Approximate values: calculated results with some random noise added.

System: Sn in place of Ge at the interface of GaAs on Ge(110) (1.46×10¹⁴ per cm²); functional: approximate HSE06; band line-up shift (GaAs minus Ge): 0.0 eV.
Here the barrier to migration in the [0 0 1] direction for Au_i migration in tetragonal hafnium silicate (I41/amd, zircon-type, q = +1) is given by approximate HSE06 as about 0.4 eV.
Entry for an O vacancy neighboring Si on the Al site in α-alumina (R-3c) (remark: Si_Al–v_O can rearrange into a lower defect): approximate r2SCAN charge-state transition level (-/+) referenced to the VBM = 5.70 eV.
What does approximate HSE06 give for the E_bind (positive = bound) for neutral pair from neutral constituents of interstitial H neighboring Na on the Zn site in wurtzite zinc oxide (remark: a level of Na_Zn may be missing)? 3.97 eV.
The approximate PBE0 charge-state transition level (0/+) referenced to the VBM for interstitial H neighboring Y on the Zr site in monoclinic ordered Hf0.5Zr0.5O2 (Pc, long-range-ordered alloy) is about 0.97 eV.
